Values estimated by a neural network for real and hypothetical materials (not simulated directly)

ML-r²SCAN with HSE06 band edges run on BeTe(110) with a Ni4B3 overlayer (remark: this method failed a lab check) finished: ΦBn = 1.53 eV
ML-r²SCAN+rVV10 with HSE06 band edges run on Ta(110) on LaAlO3(10−10) finished: ΦBn = 1.38 eV